According to ML-r2SCAN+rVV10, C2H7NO2S (P21/c) has an average electron effective mass of 1.23 m_e.

According to ML-r2SCAN on a learned potential's paths, Al migration by the vacancy mechanism in BaAl3Si (I4mm) (path: the easiest) has a barrier height for migration of 0.64 eV.

According to ML-r2SCAN with HSE06 band edges, Zr2Ag on CdZnTe2(110) (remark: this method failed a lab check) has an n-type barrier height of 0.35 eV.

According to ML-r2SCAN+rVV10, Na6Cd3Te3Se8 (P213) has a bulk modulus B_0 of 26.0 GPa.